Rough figures, taken from calculations and perturbed at random.

The approximate r2SCAN number for the Eb ((P_In-Se_P)²⁺ from P_In⁺ + Se_P⁺, isolated defects minus complex) of P on In's site next to Se on P's site in zinc-blende InP (F-43m) is about 0.10 eV.
For the Eb ((Si_N-Si_N)⁰ from Si_N⁻ + Si_N⁺, isolated defects minus complex) of a pair made of a Si-on-N antisite defect and a Si-on-N antisite defect in β-silicon nitride, approximate PBE0 yields 3.63 eV.
Modelling a pair made of a P-on-N substitution and a F-on-N substitution in wurtzite gallium(III) nitride (P6_3mc) with approximate HSE06, one finds that the Eb ((F_N-P_N)⁰ from F_N⁰ + P_N⁰, isolated defects minus complex) is 1.0 eV.
As for a pair made of an O self-interstitial and an O self-interstitial in monoclinic zirconium dioxide (P2_1/c) (remark: O_i–O_i(0) is lower with its parts further apart), the Eb ((O_i-O_i)⁰ from O_i⁰ + O_i⁰, isolated defects minus complex) with approximate HSE06 comes out at 0.2 eV.
Turning to a pair made of a Si-on-Zr substitution and a Mg-on-Zr substitution in monoclinic zirconium dioxide (P2_1/c), the approximate HSE06 Eb ((Mg_Zr-Si_Zr)²⁻ from Mg_Zr²⁻ + Si_Zr⁰, isolated defects minus complex) amounts to about 0.10 eV.
Property: Eb ((C_i-H_i)⁰ from C_i⁰ + H_i⁰, isolated defects minus complex); system: a pair made of interstitial H and interstitial C in diamond cubic silicon (Fd-3m); approximate r2SCAN value: about 2.5 eV.
Within the approximate HSE06 approximation, the Eb ((P_Si-P_Si)⁰ from P_Si⁻ + P_Si⁺, isolated defects minus complex) for P on Si's site next to P on Si's site in beta-Si3N4 (P63/m) takes the value 1.15 eV.
The predicted Eb ((N_O-Zr_Si)⁰ from N_O⁰ + Zr_Si⁰, isolated defects minus complex) for N on O's site next to Zr on Si's site in α-quartz SiO2 (P3221), using approximate HSE06, is -0.21 eV.
Estimated Eb ((B_Si-V_O)⁺ from B_Si⁻ + V_O²⁺, isolated defects minus complex) for a pair made of an O-site vacancy and a B-on-Si substitution in sinoite (disilicon dinitride oxide) (approximate HSE06): about 4.45 eV.
The approximate PBE0 data give the Eb ((V_Zr-H_i)⁻ from V_Zr²⁻ + H_i⁺, isolated defects minus complex) for a vacancy of Zr next to interstitial H in ZrSiO4 (I41/amd) as 2.30 eV.
The approximate HSE06 data give the Eb (EF at midgap, isolated defects minus complex) for a pair made of a Ga-site vacancy and an As-on-N substitution in wurtzite gallium(III) nitride (P6_3mc) (remark: As_N–v_Ga(0) can rearrange into a lower defect; As_N–v_Ga can rearrange into a lower defect) as 4.17 eV.
Approximate r2SCAN puts the Eb ((La_Zr-F_i)⁰ from La_Zr⁰ + F_i⁰, isolated defects minus complex) for a pair made of interstitial F and a La-on-Zr substitution in monoclinic zirconium dioxide (remark: the host may rearrange around La_Zr–F_i(0); the host may rearrange around F_i(0); F_i can rearrange into a lower defect) at about 1.67 eV.
Approximate HSE06 | C on Si's site next to interstitial Co in diamond cubic Si (Fd-3m) | Eb ((C_Si-Co_i)⁺ from C_Si⁰ + Co_i⁺, isolated defects minus complex) | about -0.22 eV
The value we adopt for the approximate HSE06 Eb ((Be_Ga-Be_i)⁺ from Be_Ga⁻ + Be_i²⁺, isolated defects minus complex) of a pair made of interstitial Be and a Be-on-Ga substitution in alpha-gallium(III) nitride is about 1.81 eV.
